Surrogate-model predictions for known or invented materials (not calculations).

Calculations on a-Y₀.₅₄B₀.₄₆O₀.₉₁₃N₀.₃₉₁ with ML-r2SCAN+rVV10 (remark: a learned potential made the glass) yield a formation energy of -2.7 eV/atom. With ML-r2SCAN+rVV10 with HSE06 band edges, we obtain for the Ru (0001)–BaO-ended BaZrO₃ (001) interface an electron barrier of 2.1 eV. Calculations on the Ni host with O solute at T = 900 K with ML-DFT (r2SCAN) yield a free energy of segregation to grain boundaries of -1.3 eV. With ML-DFT (r2SCAN), we obtain for rhombohedral La₂SiIrRh₂ [R3m] an energy of formation of -0.9 eV/atom. With ML-HSE06 + spin-orbit coupling, we obtain for the GaAsP (87.5% P)–InAlP (12.5% In) heterointerface, (001) orientation, at the in-plane lattice constant of GaAs (remark: this method failed a lab check) an electron barrier from the first layer into the second of -0.3 eV. With ML-r2SCAN with HSE06 band edges, we obtain for ZrB₁₂/CdTe (001) (remark: this method failed a lab check) an electron barrier of 0.3 eV. With ML-DFT (r2SCAN), we obtain for cubic Ga₃InCaN₄ [P4̄3n] a mean electron mass of 0.3 m_e. Calculations on a (110)-oriented cubic WTaBa₂O₆ surface [Fm3̄m] (from the bulk band edges) with ML-r2SCAN+U yield an ionization energy of 4.0 eV. Calculations on the Ag₂BaSnS₄ (001) [I222]/ZnGa₂O₄ (111) [Fd3̄m] interface with ML-r2SCAN+rVV10 with HSE06 band edges yield a valence offset (film less substrate) of 2.7 eV. With ML-r2SCAN with HSE06 band edges, we obtain for interstitial Mg in BaMg2N2 [I4/mcm] (in the growth that favours it most) (remark: further charges may be stable) a formation energy with Fermi level in mid gap of 1.8 eV. Calculations on a-(La₂O₃)₀.₅₂₇(SiO₂)₀.₃₂₁(HfO₂)₀.₁₅₃ with ML-r2SCAN+rVV10 (remark: a learned potential made the glass) yield a density of 6.0 g/cm³. Calculations on Cu₃NbS₄ (110) [P4̄3m] on SrTiO₃ (110) [Pm3̄m] with ML-r2SCAN+rVV10 (remark: this method failed a lab check) yield a work of separation of 0.9 J/m². Calculations on La4NiTi2N7 [I4mm] with ML-DFT (r2SCAN) yield a predicted band gap of 0.0 eV. With ML-DFT (r2SCAN), we obtain for monoclinic Ga₅Pd [P2₁/m] a shear modulus of 31 GPa. Calculations on LaPb₃ (110) [Pm3̄m] on W (100) [Im3̄m], fit 4 with ML-r2SCAN+rVV10 (remark: this method failed a lab check) yield a work of separation of 2.9 J/m². With ML-DFT (r2SCAN), we obtain for monoclinic Ca₂SrB₁₂O₂₁ [Pm] an electronic permittivity of 2.6.